Surrogate-model predictions for known or invented materials:

ML-r2SCAN+U predicts that Mo31O48P in R3 has an average electron effective mass of 10.5 m0.
an ML model of a dielectric-dependent hybrid + SOC gives β-AlIn0.5Ga0.5O3/β-Al1.5Ga0.5O3 on β-Ga2O3(−201) (remark: this method failed a lab check) a CBM of the second layer relative to the first layer of 0.92 eV.
ML-DFT-r2SCAN predicts that Nd3InC in Pm-3m has a formation energy of -0.47 eV atom⁻¹.
ML-DFT-r2SCAN predicts that Sc6Sb5 in C2/m has an electrical resistivity at 300 K of 46.3 micro-ohm cm.
ML-DFT-r2SCAN predicts that a film of ErH2 on BeTe(001) has an interface energy of -0.13 J/m^2.
ML-r2SCAN+rVV10 predicts that a Ca(111) coating on Al-terminated 211 MAX-type V2AlC(0001) (remark: this method failed a lab check) has an ideal work of separation of 1.77 J/m^2.
ML-DFT-HSE06 predicts that Ba6CaK4NiO16Pd3 in P-1 has a high-frequency relative permittivity of 4.14.
ML-r2SCAN+rVV10 predicts that the (11-21) face of Hf2PtS5 in P6_3/mmc has a surface energy γ of 0.57 J/m^2.
ML-DFT-r2SCAN predicts that amorphous Y0.62Si0.33Ti0.05OxNy (N/(N+O) = 0.37) (remark: a learned potential made the glass) has a predicted E_g including tail states of 2.84 eV.
ML-r2SCAN+D4 gives Td-IrTaTe4 a bulk elastic modulus of 34.0 GPa.
ML-DFT-r2SCAN predicts that the interchange of one Ag atom and one Sc atom in Ag3Sc in Pm-3m (charge: 0) has a formation energy of a close antisite pair of 1.01 eV.
ML-DFT-r2SCAN predicts that amorphous Co21Mo51Ni28 (remark: a learned potential made the glass) has a density of 9.73 g/cc.
ML-r2SCAN+rVV10 with HSE06 band edges gives the C_Sb defect in Rb3Sb in Fm-3m (in the growth that favours it most) (remark: further charges may be stable) a defect formation energy with E_F halfway between the VBM and CBM of 3.72 eV.
ML-DFT-r2SCAN predicts that the (001) face of Al5CaZn2 in Immm has a work function φ of 3.71 eV.
ML-HSEsol predicts that Ga7N32SbY24 in P1 has a predicted band gap of 1.71 eV.
ML-r2SCAN with HSE06 band edges predicts that a film of Pb on O-terminated diamond(001) (remark: this method failed a lab check) has a Φ_Bn of 3.28 eV.
ML-r2SCAN+rVV10 gives amorphous In22Se18Te38S22 (remark: a learned potential made the glass) a Young's modulus of 25.4 GPa.
ML-r2SCAN with HSE06's shift predicts that amorphous TiOxNy (N/(N+O) = 0.62) (remark: a learned potential made the glass; this method failed a lab check) has a predicted E_Tauc of 2.79 eV.
ML-DFT-r2SCAN gives O12Si2Sr4TiZr in P-1 a bulk elastic modulus of 142 GPa.
ML-r2SCAN+rVV10 with HSE06 band edges gives a NiTe2 contact to ML MoSSe (S side down) (remark: this method failed a lab check) a Φ_Bn of 0.40 eV.
ML-DFT-r2SCAN gives the (112) face of B48Be4C3 in P-1 (from the bulk band edges) an E_vac − E_VBM of 5.31 eV.
ML-DFT-r2SCAN predicts that Ni2Si on ZnO(000-1) has an interface energy of 0.46 J/m^2.
ML-DFT-r2SCAN gives F6SrTe in P2_12_12_1 a bulk elastic modulus of 33.3 GPa.
ML-DFT-r2SCAN predicts that SrNi4In6 in I-42m has a bulk elastic modulus of 86 GPa.
ML-DFT-r2SCAN gives the interchange of one Ni atom and one Ba atom in Ba2Ni2Si in R-3m (charge: 0) a formation energy of a close antisite pair of 4.20 eV.
ML-r2SCAN+rVV10 predicts that ScSbO3 in P6322 has an average electron effective mass of 0.88 m0.
ML-DFT-HSE06 gives interstitial O in AcRh3O6 in C2/m (remark: further charges may be stable) a trap level E_t − E_v (−/0) of 1.54 eV.
ML-HSE06 on a learned potential's paths predicts that vacancy-mediated magnesium self-diffusion in Mg2O7V2 in C2/c (ion charge: 2, path: the easiest) has a migration barrier of 1.05 eV.
ML-DFT-r2SCAN gives BMoNi4Se4 in I4/m (remark: without LO-TO splitting) a top zone-centre optical mode of 769 cm-1.
ML-r2SCAN+rVV10 predicts that the AcSe3 homobilayer (remark: this method failed a lab check) has a W_sep of 0.324 J/m^2.
ML-DFT-r2SCAN gives CoNi2PdSi6 in R3 a formation energy of -0.35 eV atom⁻¹.
ML-r2SCAN+rVV10 gives a Fe(100) contact to ML SnO a work of separation without relaxation of 1.75 J/m^2.